Estimated by a model fitted to DFT

{"compound": "film of trigonal AlPO4(0001) on trigonal CaMg2Bi2(0001)", "method": "ML-predicted r2SCAN+rVV10", "work of separation per unit area [J/m2]": 1.63}
{"compound": "film of cubic MgAu(110) on tetragonal Ba2ZrO4(001)", "method": "ML-predicted r2SCAN+rVV10", "remark": "this method failed a lab check: work of separation", "work of separation per unit area [J/m2]": 0.78}